Neural-network predictions for materials that may not exist (not simulated directly).

| Formula | Symmetry | System | Functional | Remark | Result |
|---|---|---|---|---|---|
| Cr | Im-3m | dilute Hf solute | ML-r2SCAN meta-GGA | - | enthalpy of dissolution of the solute from its elemental form 1.4 eV |
| CuAu (101)–Zr-terminated Zr2SnC (0001) (211 MAX type) interface | - | - | ML-r²SCAN+rVV10 | this method failed a lab check | work of separation W_sep 4.0 J/m² |
| Ag3SO4 | Fm-3m | - | ML-r2SCAN meta-GGA | - | shear modulus G 14 GPa |
| Ni2Sc2O5 | C2 | - | ML-r²SCAN+U | - | predicted band gap 3.4 eV |